These calculated values have been blurred a little, so none is exact.

Modelling cubic AlAs (110)/double perovskite Ca3WO6 (10-1) with approximate r2SCAN+rVV10 with HSE06 band edges, one finds that the conduction band offset E_c(AlAs) − E_c(Ca3WO6) is 0.62 eV.
System: the niobium–lutetium complex (Nb_Hf–Lu_Hf) in m-hafnia; functional: approximate HSE06 hybrid DFT; binding energy (> 0 is attractive) for neutral pair from neutral constituents: about 3.5 eV.
Q: What is the approximate r2SCAN+rVV10 with HSE06 band edges conduction band offset E_c(HfNBr) − E_c(phosphorene) for HfNBr on phosphorene? A: about -0.30 eV.
Checked the approximate PBE0 (5+/3+) defect level above the top of the valence band for the fluorine–carbon complex (F_O–C_O) in monoclinic gallium(III) oxide (remark: C_O–F_O(+5) may not be converged; the host may rearrange around C_O–F_O(+3)) and got about 2.8 eV.
For reference, the approximate r2SCAN meta-GGA energy of the lowest-lying structure found with net charge +1 and pair distance 3.73 Å, referenced to the closest pair for the oxygen–aluminum complex (O_N–Al_Ga) in wurtzite gallium(III) nitride (No. 186) is -0.05 eV.
Applied to the vacancy–germanium complex (V_N–Ge_Al) in wurtzite aluminum nitride, approximate HSE06 hybrid DFT gives the binding energy (> 0 is attractive) for Ge_Al (q = -1) + V_N (q = -1) → (Ge_Al–V_N) (q = -2) as 2.81 eV.
Based on approximate HSE06 hybrid DFT, the binding energy (> 0 is attractive) for neutral pair from neutral constituents for the vacancy–zirconium complex (V_Y–Zr_Y) in C-type yttria is estimated at about 3.8 eV.
Our approximate HSE06 hybrid DFT estimate of the binding energy (> 0 is attractive) for neutral pair from neutral constituents for the sulfur–lanthanum complex (S_O–La_Hf) in monoclinic hafnia (No. 14) (remark: a level of La_Hf–S_O may be missing) is about 1.9 eV.
The approximate PBE0 prediction for the (+/0) defect level above the top of the valence band of an oxygen divacancy (V_O–V_O) in monoclinic zirconium dioxide is about 4.5 eV.
We report the approximate r2SCAN meta-GGA partitioning energy (bulk In0.5Al0.5As minus bulk InP) for Al- or In-site Fe at the In0.5Al0.5As-on-InP(001) interface (at a coverage of 1.43 × 10¹⁴ atoms cm⁻²) as about 0.14 eV.
Within the approximate r2SCAN meta-GGA approximation, the segregation energy from bulk AlN for interfacial N-site O in the AlN/GaN(0001) heterostructure (at a coverage of 0.71 × 10¹⁴ atoms cm⁻²) takes the value -0.1 eV.
We consider the fluorine–carbon complex (F_N–C_N) in hexagonal gallium(III) nitride, for which the approximate HSE06 hybrid DFT binding energy (> 0 is attractive) for neutral pair from neutral constituents is 2.36 eV.
When O in place of As at the interface of In0.5Al0.5As on In0.5Ga0.5As(001) (1.44×10¹⁴ per cm²) is treated with approximate HSE06 hybrid DFT, the segregation energy from bulk In0.5Al0.5As is about 0.0 eV.
Evaluating the migration barrier for 3D diffusion for diffusion of aluminum-site tungsten via aluminum vacancies in aluminum (No. 225, fcc) with approximate r2SCAN meta-GGA gives about 3.40 eV.
With exchange and correlation described by approximate HSE06 hybrid DFT, the binding energy (> 0 is attractive) for E_F = E_v + E_g/2 for the copper–hafnium complex (Cu_i–Hf_Si) in quartz (silicon dioxide) (No. 154) is 0.3 eV.
